| Compound | Symmetry | Functional | Predicted band-gap energy [eV] |
|---|---|---|---|
| C₁₈H₁₈O₅ | No. 5 | ML-r²SCAN+rVV10 | 3.32 |